Machine-learning estimates, not calculations

Compound	Space group	Case	Functional	Result
zinc-blende ZnS	-	(As_Zn–Al_Zn) defect complex	ML-DFT-HSE06	binding energy (positive if they attract) (Al_Zn(+1) + As_Zn(-1) → Al_Zn–As_Zn(0)) 0.67 eV
wurtzite BeO	-	(Hf_Be–Br_O) defect complex	ML-predicted DFT-HSE06	binding energy (positive if they attract) (Br_O(0) + Hf_Be(0) → Br_O–Hf_Be(0)) 2.1 eV
diamond cubic Si	Fd-3m	interstitial Co next to interstitial O	estimated DFT-HSE06	binding energy (positive if they attract) (between neutral defects) 0.39 eV
tetragonal GeO2	-	(H_i–Sr_Ge) defect complex	ML-predicted DFT-HSE06	binding energy (positive if they attract) (Sr_Ge(0) + H_i(+1) → Sr_Ge–H_i(+1)) 0.82 eV
monoclinic Ga2O3	-	(Mo_Ga–Cl_O) defect complex	surrogate DFT-HSE06	binding energy (positive if they attract) (between neutral defects) 0.02 eV
baddeleyite (ZrO2)	-	(O_i–C_i) defect complex	ML-DFT-HSE06	binding energy (positive if they attract) (Fermi level at the host's own trapped hole's level) -1.22 eV
GaN	-	(Nb_Ga–F_N) defect complex	ML-DFT-HSE06	binding energy (positive if they attract) (Fermi level at the valence band's top) -1.85 eV
monoclinic HfO2	-	(Te_O–F_O) defect complex	surrogate DFT-HSE06	binding energy (positive if they attract) (Fermi level at the conduction band's bottom) 1.2 eV